Rough figures, taken from calculations and perturbed at random.

For the work of separation W_sep without relaxation for a crystalline Ta3Hf electrode on amorphous alumina, interfacial oxygen 4.5 nm⁻² (remark: a learned potential made the glass), the approximate DFT-r2SCAN value is about 2.37 J/m2.
Note on monolayer titanium trisulfide in contact with titanium nitride (100): ideal work of separation (unrelaxed) with approximate r2SCAN+rVV10 is about 1.22 J/m2.
Approximate DFT-r2SCAN work of separation W_sep without relaxation for a W3Al electrode on amorphous silica (remark: a learned potential made the glass): about 0.74 J/m2.
According to approximate r2SCAN+rVV10, the ideal work of separation (unrelaxed) for monolayer ZrS3 on TaN(100) (remark: the sheet didn't stay whole) equals about 4.46 J/m2.
When monolayer Sb2Te3 on Pt(111) is treated with approximate r2SCAN+rVV10, the ideal work of separation (unrelaxed) is about 1.49 J/m2.
Applied to crystalline TaZrN2 on amorphous HfO2 with 2 O/nm² between them (remark: a learned potential made the glass), approximate DFT-r2SCAN gives the work of separation W_sep without relaxation as about 2.52 J/m2.
According to approximate r2SCAN+rVV10, the ideal work of separation (unrelaxed) for monolayer InSe on Bi(0001) equals about 0.11 J/m2.
Note that the approximate DFT-r2SCAN work of separation W_sep without relaxation for an Al3Ru electrode on amorphous silica (remark: a learned potential made the glass) is about 1.48 J/m2.
Based on approximate DFT-r2SCAN, the work of separation W_sep without relaxation for crystalline IrRh on amorphous ZrO2 with 4.5 O/nm² between them (remark: a learned potential made the glass) is estimated at about 1.6 J/m2.
Density functional theory with approximate DFT-r2SCAN puts the work of separation W_sep without relaxation for a W3Ir electrode on amorphous hafnium silicate (remark: a learned potential made the glass) at 2.05 J/m2.
Here the ideal work of separation (unrelaxed) for monolayer α-In2Se3 (octahedral indium down) in contact with tantalum disulfide is given by approximate r2SCAN+rVV10 as 0.0 J/m2.
In the case of a crystalline W3AlN4 electrode on amorphous alumina, interfacial oxygen 2 nm⁻² (remark: a learned potential made the glass), the work of separation W_sep without relaxation from approximate DFT-r2SCAN is about 1.83 J/m2.
Density functional theory with approximate r2SCAN+rVV10 puts the ideal work of separation (unrelaxed) for monolayer palladium disulfide in contact with niobium carbide (100) at 1.3 J/m2.
Turning to monolayer MoSSe (S side down) in contact with zinc(0001), the approximate r2SCAN+rVV10 ideal work of separation (unrelaxed) amounts to 0.74 J/m2.
In this work, the work of separation W_sep without relaxation for crystalline V3WN4 on amorphous HfO2 with 2 O/nm² between them (remark: a learned potential made the glass) at the approximate DFT-r2SCAN level is 3.2 J/m2.
With exchange and correlation described by approximate DFT-r2SCAN, the work of separation W_sep without relaxation for LaPt on amorphous SiO2 (remark: a learned potential made the glass) is 1.57 J/m2.
Property: work of separation W_sep without relaxation; system: largely disordered CaRe on amorphous ZrO2 with 4.5 O/nm² between them (remark: a learned potential made the glass); approximate DFT-r2SCAN value: about 3.46 J/m2.
